Estimated by a model fitted to DFT

ML-predicted r2SCAN+rVV10 gives P-4m2 AlInP2(100) [zincblende (110)] on Pn-3m SiC2N4(110) a work of separation of 0.5 J/m². ML-predicted r2SCAN+rVV10 gives P-6m2 MoP(0001) on P63/mmc Zr(0001) a work of separation of 5.5 J/m². ML-predicted r2SCAN+rVV10 gives a film of CuZn(110) on B-ended W2B(001) (remark: this method has passed no lab check, and failed one on pairs that react) a work of separation of 3 J/m². ML-predicted r2SCAN+rVV10 predicts that monoclinic ZrTe3(10-1) on cubic LuS(100) has a work of separation of 1.5 J/m². ML-predicted r2SCAN+rVV10 gives Fm-3m Ag(100) on Pm-3n Mo3Si(110) a work of separation of 2.6 J/m². ML-predicted r2SCAN+rVV10 predicts that P-3m1 Zr5Te6(10-11) on Cmc21 BaMgF4(010) (remark: this method failed a lab check: work of separation) has a work of separation of 0.4 J/m². ML-predicted r2SCAN+rVV10 predicts that bcc Na(100) on orthorhombic TcP3(100) (remark: this method failed a lab check: work of separation) has a work of separation of 1.1 J/m². ML-predicted r2SCAN+rVV10 gives α-Ga(100) on rhombohedral Sr2NI(11-20) (remark: this method failed a lab check: work of separation) a work of separation of 1.1 J/m². ML-predicted r2SCAN+rVV10 gives a film of Ir(001) on diamond-structured C(111) (remark: this method failed its lab check) a work of separation of 2.9 J/m². ML-predicted r2SCAN+rVV10 gives cubic La(111) on tetragonal SnO2(110) (remark: this method failed a lab check: work of separation) a work of separation of 3.3 J/m². ML-predicted r2SCAN+rVV10 gives tetragonal Cu2ZnGeS4(110) on rhombohedral Bi2GeTe4(0001) a work of separation of 0.3 J/m². ML-predicted r2SCAN+rVV10 predicts that α-Pt2Si(100) on C15 YNi2(110) has a work of separation of 3.8 J/m².